crystal	space group	method	result
AsCa5	#65	ML-DFT (r2SCAN)	reflectance at 650 nm 46.8 %
In4Ni3Sb3Y2	#143	ML-r2SCAN+rVV10	SOC-corrected cohesive energy 3.93 eV per atom
Ge2NOSc4Sr6	#121	ML-DFT (r2SCAN)	mean atomic volume 27.9 Å3/atom
AgPb2BiBr8	Pmn21	ML-r2SCAN+rVV10 shifted to the HSE06 gap	predicted absorption edge offset above E_g 0.230 eV